Values estimated by a neural network for real and hypothetical materials.

Ba2Sr3CaSn3 [Cc] by ML-r2SCAN -> V/N 39.6 Å³ per atom
PtSTe [P21/c] by ML-r2SCAN -> θD (from mean phonon frequency) 344 K